Machine-learning estimates, not calculations

Task: estimate the ML-predicted r2SCAN+rVV10 result for fcc platinum(111) grown on trigonal Sm2O2Se(01-11) (remark: this method failed a lab check: work of separation).
Answer: work of separation 1.52 J/m²